These calculated values have been blurred a little, so none is exact

With approximate HSE, we obtain for La on Zr's site next to Y on Zr's site in monoclinic ZrO2 [P21/c] (remark: the host may rearrange around La_Zr–Y_Zr(+2); the host may rearrange around La_Zr–Y_Zr(+1)) a charge-state transition level (2+/+) referenced to the VBM of 0.58 eV. With approximate HSE, we obtain for interstitial Ti (Ti_i) diffusion in Si (silicon) [Fd-3m] (diamond-cubic, q = 0, unpaired electrons: 2) an E_mig for 3D diffusion of 1.99 eV. Calculations on the complex formed by a B vacancy defect and a Mg-on-B substitution in c-boron nitride with approximate HSE (remark: Mg_B–v_B can rearrange into a lower defect) yield a charge-state transition level (−/2−) referenced to the VBM of 2.93 eV. With approximate HSE, we obtain for the complex formed by a Si-on-Sc substitution and a Mg-on-Sc substitution in bixbyite scandium oxide an E_bind for Mg_Sc[0] + Si_Sc[+] ⇌ (Mg_Sc–Si_Sc)[+] (positive = bound) of 0.44 eV. With approximate HSE, we obtain for interstitial Ge (Ge_i) diffusion in WS2 (tungsten disulfide) [P6_3/mmc] (bulk 2H, q = +2) (remark: r2SCAN's barrier changed by -0.18 eV from the smaller supercell to the larger, so it may not be converged in the cell's size) an energy barrier for migration within the (0 0 1) plane of 1.15 eV. Calculations on Cl on O's site next to Y on Al's site in alpha-Al2O3 [R-3c] with approximate HSE yield an E_bind for Fermi energy at the valence band edge (positive = bound) of 0.02 eV. With approximate HSE, we obtain for the complex formed by a Ga vacancy defect and a Li-on-Zn substitution in InGaZnO4 (IGZO) [P2/m] (atomically ordered alloy) (remark: the host may rearrange around Li_Zn–v_Ga(-1); Li_Zn–v_Ga(-3) can rearrange into a lower defect; Li_Zn–v_Ga can rearrange into a lower defect) a charge-state transition level (−/3−) referenced to the VBM of 1.67 eV. Calculations on O on S's site next to a vacancy of Mo in 2H-MoS2 [P63/mmc] with approximate HSE (remark: O_S–v_Mo(-3) may not be converged; at or just beyond a band edge in HSE06) yield a charge-state transition level (2−/3−) referenced to the VBM of 1.56 eV. With approximate HSE, we obtain for the complex formed by an O vacancy defect and a F-on-O substitution in bixbyite indium oxide an E_bind for F_O[+] + Vac_O[+] + e⁻ ⇌ (F_O–Vac_O)[+] (positive = bound) of -0.21 eV. With approximate HSE, we obtain for W on Hf's site next to a vacancy of Zr in HfZrO4 [Pc] (an ordered alloy) (remark: a level of W_Hf–v_Zr may be missing) a charge-state transition level (0/2−) referenced to the VBM of 1.71 eV. With approximate HSE, we obtain for C on N's site next to a vacancy of N in wurtzite AlN [P63mc] an E_bind for neutral defects (positive = bound) of 3.59 eV. With approximate r²SCAN, we obtain for interstitial Ga (Ga_i) diffusion in MgO (magnesium oxide) [Fm-3m] (rock-salt, q = +3) an E_mig for 3D diffusion of 0.59 eV. With approximate r²SCAN, we obtain for In migration by the vacancy mechanism in CoSi2 [Fm-3m] (fluorite-type, on Co's site, paired with a vacancy of Co) an E_mig for 3D diffusion of 3.54 eV. Calculations on the complex formed by a Ti-on-Hf substitution and a Ca-on-Hf substitution in m-hafnium oxide with approximate HSE yield an E_bind for Fermi energy at mid-gap (positive = bound) of 0.31 eV. With approximate HSE, we obtain for C on P's site next to interstitial H in zinc-blende InP [F-43m] an E_bind for neutral defects (positive = bound) of 3.44 eV. Calculations on the complex formed by the H interstitial and a P-on-Si substitution in hafnon (hafnium silicate) with approximate HSE (remark: some electrons of P_Si–H_i(-4) may be the host's own; some electrons of P_Si(-3) may be the host's own) yield an E_bind for P_Si[3−] + H_i[−] ⇌ (P_Si–H_i)[4−] (positive = bound) of 0.39 eV. With approximate HSE, we obtain for Cl on O's site next to Cl on O's site in Cu2O [Pn-3m] a charge-state transition level (−/2−) referenced to the VBM of 2.07 eV. With approximate HSE, we obtain for the complex formed by the Cu interstitial and a Ge-on-Si substitution in alpha-quartz silica a charge-state transition level (2+/+) referenced to the VBM of 1.64 eV. Calculations on interstitial Na (Na_i) diffusion in ZnSe (zinc selenide) [F-43m] (zinc-blende, q = +1) with approximate r²SCAN yield an E_mig for 3D diffusion of 0.73 eV. Calculations on the complex formed by a N vacancy defect and an O-on-N substitution in β-silicon nitride with approximate HSE (remark: the host may rearrange around O_N(0)) yield an E_bind for O_N[0] + Vac_N[−] ⇌ (O_N–Vac_N)[−] (positive = bound) of 1.23 eV. With approximate HSE, we obtain for the complex formed by an In vacancy defect and a Si-on-Ga substitution in CuAu-I ordered In0.5Ga0.5As [P-4m2] (atomically ordered alloy) (remark: Si_Ga–v_In(+1) can rearrange into a lower defect; Si_Ga–v_In can rearrange into a lower defect; at or just beyond a band edge in HSE06) a charge-state transition level (+/0) referenced to the VBM of 0 eV. Calculations on the complex formed by an O-on-N substitution and a Ge-on-Ga substitution in α-gallium nitride with approximate HSE yield an E_bind for Fermi energy at the conduction band edge (positive = bound) of 0.42 eV. Calculations on the Mg–vacancy pair moving on the Co sublattice in Co (cobalt) [P6_3/mmc] (hcp) with approximate r²SCAN yield an E_mig for 3D diffusion of 0.66 eV. With approximate HSE, we obtain for N migration by the vacancy mechanism in ZnO [P63mc] (wurtzite, on O's site, paired with a vacancy of O, charge +1) an energy barrier for migration within the (0 0 1) plane of 1.53 eV.